ML estimates for known or invented materials.

Ag2BeO4 in P4/nmm by ML-r2SCANh -> formation energy per atom -0.74 eV per atom
LaSc0.75Y0.25O3/SrHfO3 on CaZrO3(001) by an ML model of a dielectric-dependent hybrid with spin–orbit coupling (remark: this method failed a lab check) -> conduction band lineup (second layer measured from the first layer) -0.57 eV
Ge22H26Se4O2Cr2 in P-1 by ML-HSE06 -> predicted E_gap 1.65 eV
Sr2BiInSe5 in Cmc2_1 by ML-r2SCAN+rVV10 -> static relative permittivity 24.0
YHf3Ru4 in R-3m, (01-15) surface by ML-r2SCAN -> WF 3.53 eV
Si3Ge2Te3MoIr2 in I4/mcm by ML-r2SCAN, quasi-harmonic to first order -> αV/3 at 300 K (r2SCAN) 7.5 ppm/°C
Cs8AuTl3In8 in R-3c by ML-r2SCAN -> predicted E_gap 0.77 eV
interface of AlAs1−xSbx (x = 0.9375) with CdSe, strained to GaSb (110) by ML-HSE06 with spin–orbit coupling (remark: this method failed a lab check) -> valence band lineup (first layer measured from the second layer) 1.19 eV